Estimates for ideal, clean interfaces

Within ML-r²SCAN+rVV10, hexagonal Zn(0001)/cubic HfRu(111) is found to have a work of separation of 3.49 J/m².

orthorhombic ThS<sub>2</sub>(100)/tetragonal InGaAs<sub>2</sub>(100) [zincblende (110)] was studied in ML-r²SCAN+rVV10, where its work of separation equals 0.49 J/m².

Within ML-r²SCAN+rVV10, F-43m InAs(110) on R-3m CuCrO2(1-102) is found to have a work of separation of 1.05 J/m².

Within ML-r²SCAN+rVV10, cubic CoAl(110)/rhombohedral Sb(01-15) is found to have a work of separation of 1.88 J/m².

Within ML-r²SCAN+rVV10, Pm-3m MgAu(111) on I-42d CuInS2(110) (remark: this method failed a lab check: work of separation) is found to have a work of separation of 1.31 J/m².

cubic CoSi<sub>2</sub>(111)/monoclinic LaVO<sub>4</sub>(001) was studied in ML-r²SCAN+rVV10 (remark: this method failed a lab check: work of separation), where its work of separation equals 1.01 J/m².

Within ML-r²SCAN+rVV10, cubic V<sub>3</sub>Sb(100)/hexagonal Yb<sub>3</sub>Si<sub>5</sub>(10-11) is found to have a work of separation of 2.85 J/m².

cubic Pd<sub>3</sub>Sn(100)/C15 ScNi<sub>2</sub>(111) was studied in ML-r²SCAN+rVV10, where its work of separation equals 3.98 J/m².

R-3c GaBO3(10-11) on Pnma SrCaSi(100) was studied in ML-r²SCAN+rVV10, where its work of separation equals 1.77 J/m².

Within ML-r²SCAN+rVV10, cubic TmMg(100)/monoclinic MgGeO<sub>3</sub>(110) (remark: this method failed a lab check: work of separation) is found to have a work of separation of 2.14 J/m².

Within ML-r²SCAN+rVV10, Pca21 HfO2(110) on P21/m HfS3(001) is found to have a work of separation of 0.67 J/m².

Within ML-r²SCAN+rVV10, tetragonal WSi<sub>2</sub>(101)/fcc Al(111) is found to have a work of separation of 2.37 J/m².

perovskite CaSnO<sub>3</sub>(010)/orthorhombic SrBi<sub>2</sub>Ta<sub>2</sub>O<sub>9</sub>(100) was studied in ML-r²SCAN+rVV10, where its work of separation equals 2.02 J/m².

Within ML-r²SCAN+rVV10, hexagonal Ru<sub>7</sub>B<sub>3</sub>(0001)/rhombohedral RbSmS<sub>2</sub>(0001) (remark: this method failed a lab check: work of separation) is found to have a work of separation of 0.57 J/m².

hexagonal Ti<sub>5</sub>Si<sub>3</sub>(10-10)/rhombohedral LiPb(01-12) was studied in ML-r²SCAN+rVV10, where its work of separation equals 1.94 J/m².

tetragonal BaCu<sub>2</sub>O<sub>2</sub>(112)/cubic CsF(100) was studied in ML-r²SCAN+rVV10, where its work of separation equals 0.46 J/m².

Within ML-r²SCAN+rVV10, hexagonal Zr<sub>5</sub>Al<sub>3</sub>C(10-10)/hexagonal AuSn(10-10) is found to have a work of separation of 2.85 J/m².

Within ML-r²SCAN+rVV10, rutile RuO<sub>2</sub>(101)/cubic ScAs(100) is found to have a work of separation of 1.73 J/m².

tetragonal HfH<sub>2</sub>(112)/SiO<sub>2</sub>(001) [P4<sub>1</sub>2<sub>1</sub>2] was studied in ML-r²SCAN+rVV10 (remark: this method failed a lab check: work of separation), where its work of separation equals 2.36 J/m².

cubic SrMg(110)/orthorhombic SrHfO<sub>3</sub>(010) was studied in ML-r²SCAN+rVV10 (remark: this method failed a lab check: work of separation), where its work of separation equals 0.91 J/m².

Within ML-r²SCAN+rVV10, hexagonal Zn(0001)/tetragonal AlInP<sub>2</sub>(100) [zincblende (110)] (remark: this method failed a lab check: work of separation) is found to have a work of separation of 0.8 J/m².

Within ML-r²SCAN+rVV10, I4/m Ti5Te4(110) on Cmc21 Mg2PN3(100) (remark: this method failed a lab check: work of separation) is found to have a work of separation of 0.98 J/m².

tetragonal TiAlN<sub>2</sub>(110) [rock salt (100)]/L12 ScRh<sub>3</sub>(100) was studied in ML-r²SCAN+rVV10, where its work of separation equals 3.1 J/m².

Within ML-r²SCAN+rVV10, Im-3m W(111) on P21/m HfSe3(001) (remark: this method failed a lab check: work of separation) is found to have a work of separation of 2.58 J/m².